Approximate values: calculated results with some random noise added.

For the Cd-on-Al or Cd-on-Ga substitutional defect at the interface of AlAs on (001) GaAs (0.78×10¹⁴ cm⁻²), the energy to transfer the dopant from the AlAs interior to the interface at the approximate DFT (r2SCAN) level of theory is about -0.1 eV.
The approximate r2SCAN+rVV10 prediction for the work of separation of a film of P3121 Te(10-10) on I-4 ZnIn2Se4(001) is 0.6 J/m2.
We consider a Mo vacancy neighboring a Re dopant on a Mo site in molybdenite (MoS2) (#194) (remark: the donor level of Re_Mo is probably too deep), for which the approximate hybrid DFT (HSE06) binding energy for neutral pair from neutral constituents (isolated defects minus complex) is 0.56 eV.
Based on approximate hybrid DFT (HSE06), the energy change on moving the impurity from bulk germanium to the interface for an interfacial P_Ge or P_Si defect in the Ge/Si(111) heterostructure (1.95×10¹⁴ cm⁻²) is estimated at about -0.33 eV.
In this work, the electron barrier height shift for Sb for Si in plane 1 (site 2, with 2 Ti and 2 Si as neighbours) at a contact of amorphous Ti0.50Si0.50 on Si, sample 10 at the approximate HSE06 (VASP, unrelaxed, k points: 2, spin orbit: False) level is about -0.35 eV.
For Mg substituting for Ge or Si at the interface between Si0.5Ge0.5 and the Ge(001) substrate (1.55×10¹⁴ cm⁻²) (remark: the alloy is an ordered stand-in), the energy change on moving the impurity from the main interface site to the Si site in the bulk of Si0.5Ge0.5 at the approximate hybrid DFT (HSE06) level of theory is 0.35 eV.
Method: approximate hybrid DFT (HSE06); property: metastable acceptor level (0/−1) above Ev; structure: interstitial H neighboring interstitial H in aluminum nitride AlN; value: 5.76 eV.
If approximate hybrid DFT (HSE06) is used for a vacancy of B next to a vacancy of N in h-BN (P63/mmc) (remark: the host may rearrange around v_B–v_N(+1)), the resulting donor level (+1/0) above Ev is 0.30 eV.
For selenium in titanium at 900 K, the ΔG_seg at grain boundaries at the approximate DFT (r2SCAN) level of theory is -0.6 eV.
The upper limit of the migration energy within the (0 1 0) plane obtained with approximate DFT (r2SCAN) for Pt interstitial migration in ordered ferroelectric Hf0.5Zr0.5O2 (+2 charge state) is 2.7 eV.
For reference, the approximate r2SCAN (VASP, unrelaxed, k points: 4, spin orbit: False) electron barrier height shift for a-Mo0.33Si0.67/Si (contact sample 2, dopant: Sn_Si, plane 3, site 3, NN: 4 Si) is 0.0 eV.
Based on approximate hybrid DFT (HSE06), the binding energy for neutral pair from neutral constituents (isolated defects minus complex) for interstitial H neighboring a B dopant on a Ga site in gallium arsenide GaAs is estimated at 0.96 eV.
In the approximate hybrid DFT (HSE06) description of Cl as an interstitial at the interface of Al0.25Ga0.75N on GaN(0001) (2.85×10¹⁴ per cm²) (remark: a nearly equal site gives another shift), the energy to transfer the dopant from the GaN interior to the interface is about -0.1 eV.
Entry for carbon in aluminum at 850 K: approximate DFT (r2SCAN) GB segregation energy at the energetically preferred site = about -0.41 eV.
In this work, the migration barrier Em in the [0 0 1] direction for vanadium interstitial migration in rutile GeO2 (+3 charge state, unpaired electrons: 2) at the approximate hybrid DFT (HSE06) level is 0.9 eV.
Approximate DFT (r2SCAN) | the Al0.25Ga0.75As/GaAs(001) heterostructure with an interfacial As atom replaced by P (0.78×10¹⁴ cm⁻²) | energy to transfer the dopant from the Al0.25Ga0.75As interior to the interface | about -0.1 eV
Evaluating the metastable acceptor level (0/−1) above Ev for a Si dopant on a Hf site neighboring a S dopant on an O site in m-HfO2 (remark: a level of S_O–Si_Hf may be missing) with approximate DFT (r2SCAN) gives 4.46 eV.
The approximate HSE06 with spin–orbit coupling value of the valence-band offset (Cd0.125Mg0.875S minus ZnS0.0625Se0.9375) for the Mg0.875Cd0.125S–ZnSe0.9375S0.0625 heterointerface, pseudomorphic on GaAs(001) is about -1.26 eV.
